Properties predicted by machine learning for possibly hypothetical materials (not calculations)

We ran ML-r2SCAN+rVV10 on GeBi₂F₁₂ [P1] and found that its effective hole mass is 6 m_0.
We ran ML-r2SCAN+rVV10 with HSE06 band edges on a Ni(Al) center in AlGa₂As₃ (aluminum gallium arsenide) [Cmmm] (remark: further charges may be stable) and found that its (+1/0) charge transition level above the VBM is 0.1 eV.
When the (0001) facet of GaScS₃ (gallium scandium sulfide) [P3̄m1] is calculated with ML-r2SCAN+rVV10, the valence band maximum below the vacuum level is 6.8 eV.
We ran ML-r2SCAN+D3 on non-crystalline silicon-arsenic-tellurium-sulfur (12 at.% Si, 16 at.% As, 32 at.% Te and 40 at.% S) (remark: a learned potential made the glass) and found that its energy of formation is -0.2 eV/atom.
When a Sn(Si) center in wurtz-stannite Cu₂ZnSiS₄ is calculated with ML-r2SCAN with HSE06 band edges (remark: further charges may be stable), the (0/-1) charge transition level above the VBM is 2.0 eV.
When Ca2SbN3 [C2/m] is calculated with ML-r2SCAN, the shear modulus is 101 GPa.
We ran ML-HSE06 on K2Co(HfO3)2·4H2O [P21/c] and found that its electronic part of the relative permittivity (ε_el) is 2.8.
We ran ML-r2SCAN+U on K₂PtZn(NO₂)₆ [C2/m] (remark: without LO-TO splitting) and found that its highest Γ-point phonon frequency is 1511 cm⁻¹.